According to ML-r²SCAN shifted to the HSE06 gap, Sr3ZnTa2O9 in No. 164 has a refractive index for 589 nm light polarised parallel to the c-axis of 2.0.
At the ML-r2SCAN level, YbNi4As2 in No. 166 shows a lowest unscreened intraband plasma energy over electric-field directions of 2.2 eV.
According to ML-r2SCAN, InFeSeF2 in No. 123 has an interband imaginary permittivity ε″ at 0.75 eV of 7.
At the ML-r2SCAN level, Na3MoO4Cl in No. 129 (at 300 K) shows a volumetric heat capacity at constant volume of 2.1 MJ/(m³ K).
According to ML-r2SCAN, YbTh3 in No. 194 has an interband imaginary permittivity ε″ at 0.5 eV of 120.
According to ML-r2SCAN, Tm5Pb3Ge in No. 193 has a T_vis of a 10 nm film of 24 %.
According to ML-r²SCAN+rVV10, GaN(110) (F-43m) deposited on CuInS2(101) (I-42d), lattice match 2 has a minimum interfacial distance of 2.1 Å.
At the ML-r2SCAN level, Ti4MgCu in P4/mmm shows a DOS spin polarization at EF of -1 %.
According to ML-r2SCAN, RhGeSbO6 in No. 102 has a phonon cutoff frequency of 804 cm^-1.
According to ML-r2SCAN, Hf6In9CoPd10 in No. 47 has a product of resistivity and electron mean free path along the least favourable axis of 75 ×10⁻¹⁶ Ω m².
According to ML-r2SCAN, YRh2Ge2 in No. 129 has a B/G of 3.5.
According to ML-r2SCAN, NbRhPd4 in No. 166 has a resistivity scaling figure of merit ρλ for the best axis of 9 ×10⁻¹⁶ Ω m².
According to ML-r²SCAN shifted to the HSE06 gap, ScTe3MoRu in No. 216 has a refractive index n (λ = 589 nm) of 4.3.
According to ML-r²SCAN+rVV10, KRb2Li6Bi3 in No. 59 has a spin-orbit-corrected cohesive energy E_coh of 2.1 eV atom⁻¹.
At the ML-r2SCAN level, ScCu2Au9 in No. 191 shows a reflectance at 633 nm of 65 %.
According to ML-r2SCAN, YGa4Ni3 in No. 123 has an interband imaginary permittivity ε″ at 2 eV of 12.
At the ML-r²SCAN shifted to the HSE06 gap level, RbMnHfF7 in No. 63 shows a predicted blueshift of the absorption onset from the bandgap of 0.86 eV.
At the ML-r²SCAN+rVV10 level, melt-quenched amorphous Si10Sb15Se75 (at.%) (remark: a learned potential made the glass) shows a mean coordination number (MCN) of 2.
According to ML-r2SCAN, Fe6MoO12 in No. 2 (at 300 K) has a thermal-conductivity-weighted median phonon group velocity of 3.4 km s⁻¹.
At the ML-r2SCAN level, Sr2MgCO6 in No. 14 shows a single-crystal elastic constant C44 of 58 GPa.
According to ML-r²SCAN+U+rVV10, Cs4Bi2MgCl12 in No. 166 has a phonon cutoff frequency of 344 cm^-1.
According to ML-r²SCAN with spin–orbit coupling, ThOF2 in P-3c1 has a conduction-band spin splitting of 0 meV.
According to ML-r2SCAN, Mg5NiPt4 in No. 123 has an ε1 at 633 nm of -11.
At the ML-r2SCAN level, ZrTiZnCo3 in No. 39 shows an absorptance averaged over the solar spectrum in the opaque limit of 40 %.